Estimated by a model fitted to DFT

diamond cubic Si (Fd-3m, cubic), complex of substitutional Zn and a vanadium interstitial defect by ML-HSE (remark: shallow levels aren't counted) → (0/+1) donor level above the valence band 0.44 eV
4H-SiC, Be atom occupying a C site paired with a N interstitial by surrogate HSE06 (remark: shallow levels aren't counted) → E(0/-1) − E_VBM 1.85 eV
quartz-type GeO2, C on O's site next to S on O's site by surrogate HSE06 → binding energy evaluated at the host's own trapped hole's level -0.43 eV
wurtzite GaN, interstitial Be beside the Ga vacancy by estimated HSE06 (remark: shallow levels aren't counted) → 0/-1 level relative to the VBM 1.52 eV